Predictions of a model fitted to DFT (not calculations).

We ran ML-DFT-HSE06 on an aluminum-on-gadolinium antisite (Al_Gd) in gadolinium aluminate (GdAlO3) [No. 167] (remark: further charges may be stable) and found that its charge-state transition level (0/-) referenced to the VBM is 5.4 eV. When nitrogen at the sulfur position (N_S) in K3VO3S [No. 11] is calculated with ML-DFT-HSE06 (remark: further charges may be stable), the charge-state transition level (0/-) referenced to the VBM is 2.2 eV. When an Ag-on-Be antisite defect in monoclinic Ag2BeSiSe4 [Pc] is calculated with ML-r2SCAN with HSE06 band edges (remark: further charges may be stable), the charge-state transition level (0/-) referenced to the VBM is 0.5 eV. We ran ML-DD-RSH-CAM on Ba on S's site in Ba3BeS4 [P-43m] (remark: further charges may be stable) and found that its charge-state transition level (0/-) referenced to the VBM is 3.6 eV. We ran ML-r2SCAN+rVV10 with HSE06 band edges on interstitial Be in Zn2BeO3 [P42/mnm] (remark: further charges may be stable) and found that its charge-state transition level (0/-) referenced to the VBM is 3.9 eV. When a vacancy on the nitrogen sublattice (V_N) in BaScAl7CoN9 [No. 8] is calculated with ML-r2SCAN with HSE06 band edges (remark: further charges may be stable), the charge-state transition level (0/-) referenced to the VBM is 2.2 eV. When Ba on La's site in BaLa2Te4 [Pnma] is calculated with ML-r2SCAN+rVV10 with HSE06 band edges (remark: further charges may be stable), the charge-state transition level (0/-) referenced to the VBM is 0.1 eV. We ran ML-DFT-HSE06 on an oxygen interstitial (O_i) in Ca6GeO8 [No. 225] (remark: further charges may be stable) and found that its charge-state transition level (0/-) referenced to the VBM is 3.2 eV. When C on As's site in Li2In5As3Te4 [Cmc21] is calculated with ML-r2SCAN+rVV10 with HSE06 band edges (remark: further charges may be stable), the charge-state transition level (0/-) referenced to the VBM is 0.0 eV. When niobium at the zirconium position (Nb_Zr) in Bi2CaZrO6 [No. 146] is calculated with ML-DFT-HSE06 (remark: further charges may be stable), the charge-state transition level (0/-) referenced to the VBM is 3.3 eV. When Ta on Co's site in KCo2TaSe4 [Ama2] is calculated with ML-r2SCAN+rVV10 with HSE06 band edges (remark: further charges may be stable), the charge-state transition level (0/-) referenced to the VBM is 1.5 eV. We ran ML-r2SCAN with HSE06 band edges on Zn on Ga's site in Mg2GaPN4 [Pmn21] (remark: further charges may be stable) and found that its charge-state transition level (0/-) referenced to the VBM is 0.9 eV. We ran ML-DFT-HSE06 on europium at the lanthanum position (Eu_La) in LaAsS4 [No. 142] (remark: further charges may be stable) and found that its charge-state transition level (0/-) referenced to the VBM is 1.5 eV. When Ca on Ge's site in Ru2Ge3 [Pbcn] is calculated with ML-DFT-HSE06 (remark: further charges may be stable), the charge-state transition level (0/-) referenced to the VBM is 0.1 eV. When palladium at the zinc position (Pd_Zn) in ordered SrLiAlZn0.5Cd0.5O4 [No. 2] is calculated with ML-r2SCAN with HSE06 band edges (remark: further charges may be stable), the charge-state transition level (0/-) referenced to the VBM is 3.5 eV. We ran ML-r2SCAN+rVV10 with HSE06 band edges on lithium at the zinc position (Li_Zn) in ordered ZnTe0.25Se0.75 [No. 215] (remark: further charges may be stable) and found that its charge-state transition level (0/-) referenced to the VBM is 0.1 eV.